# Machine-learning estimates for real and hypothetical materials

We ran ML-DFT-r2SCAN on BeAl2GeN4 (Pmn21) (remark: without LO-TO splitting) and found that its highest-frequency Γ mode without LO–TO splitting is 839 cm⁻¹. We ran ML-r²SCAN+rVV10 on GeTaO4 (P-1) (remark: without LO-TO splitting) and found that its highest-frequency Γ mode without LO–TO splitting is 926 cm⁻¹. We ran ML-r²SCANh on MgZrV3InO10 (P21) (remark: without LO-TO splitting) and found that its highest-frequency Γ mode without LO–TO splitting is 800 cm⁻¹. When Ce3K4LiS8 (R3m) is calculated with ML-r²SCAN+rVV10 (remark: without LO-TO splitting), the highest-frequency Γ mode without LO–TO splitting is 310 cm⁻¹. When O5Rb3Re (P3121) is calculated with ML-r²SCAN0 (remark: without LO-TO splitting), the highest-frequency Γ mode without LO–TO splitting is 928 cm⁻¹. We ran ML-DFT-r2SCAN on Al3Ga2InSb6 (C2) (remark: without LO-TO splitting) and found that its highest-frequency Γ mode without LO–TO splitting is 316 cm⁻¹. When EuGeK2Se5 (P21/c) is calculated with ML-r²SCAN+rVV10 (remark: without LO-TO splitting), the highest-frequency Γ mode without LO–TO splitting is 289 cm⁻¹. When Bi2O6Te (Pca21) is calculated with ML-DFT-r2SCAN (remark: without LO-TO splitting), the highest-frequency Γ mode without LO–TO splitting is 773 cm⁻¹. We ran ML-DFT-r2SCAN on Hf7Ru6Si8 (P6/m) (remark: without LO-TO splitting) and found that its highest-frequency Γ mode without LO–TO splitting is 428 cm⁻¹. When Ga2MoO6 (I-43m) is calculated with ML-DFT-r2SCAN (remark: without LO-TO splitting), the highest-frequency Γ mode without LO–TO splitting is 1034 cm⁻¹. When FeHf5P4Y2 (P4/mcc) is calculated with ML-DFT-r2SCAN (remark: without LO-TO splitting), the highest-frequency Γ mode without LO–TO splitting is 344 cm⁻¹. We ran ML-DFT-r2SCAN on BaO3Tc (Pnma) (remark: without LO-TO splitting) and found that its highest-frequency Γ mode without LO–TO splitting is 734 cm⁻¹. We ran ML-DFT-r2SCAN on Gd2O12W3 (Ia-3d) (remark: without LO-TO splitting) and found that its highest-frequency Γ mode without LO–TO splitting is 1017 cm⁻¹. When B4Ir3La2Rh2 (Fmmm) is calculated with ML-DFT-r2SCAN (remark: without LO-TO splitting), the highest-frequency Γ mode without LO–TO splitting is 666 cm⁻¹. We ran ML-DFT-HSE06 on Ga4Hg3S9 (I41/a) (remark: without LO-TO splitting) and found that its highest-frequency Γ mode without LO–TO splitting is 395 cm⁻¹. We ran ML-DFT-r2SCAN on B4CN3Rb (P-1) (remark: without LO-TO splitting) and found that its highest-frequency Γ mode without LO–TO splitting is 1405 cm⁻¹. When SbTe2 (C2/m) is calculated with ML-DFT-r2SCAN (remark: without LO-TO splitting), the highest-frequency Γ mode without LO–TO splitting is 187 cm⁻¹. When Au4Fe3MgO12 (P-1) is calculated with ML-r²SCAN+U (remark: without LO-TO splitting), the highest-frequency Γ mode without LO–TO splitting is 683 cm⁻¹. We ran ML-DFT-r2SCAN on CSrTi (C2/m) (remark: without LO-TO splitting) and found that its highest-frequency Γ mode without LO–TO splitting is 662 cm⁻¹. When AlGa2In6P9 (I222) is calculated with ML-r²SCAN+rVV10 (remark: without LO-TO splitting), the highest-frequency Γ mode without LO–TO splitting is 403 cm⁻¹. We ran ML-DFT-HSE06 on SrWNF5 (Cm) (remark: without LO-TO splitting) and found that its highest-frequency Γ mode without LO–TO splitting is 1131 cm⁻¹. When F6GaK2 (Pnnm) is calculated with ML-DFT-r2SCAN (remark: without LO-TO splitting), the highest-frequency Γ mode without LO–TO splitting is 568 cm⁻¹. When FO4TbW (P21/c) is calculated with ML-DFT-r2SCAN (remark: without LO-TO splitting), the highest-frequency Γ mode without LO–TO splitting is 990 cm⁻¹. We ran ML-r²SCAN+rVV10 on Ag3AlBeIn2Sr2Te9 (Cm) (remark: without LO-TO splitting) and found that its highest-frequency Γ mode without LO–TO splitting is 458 cm⁻¹.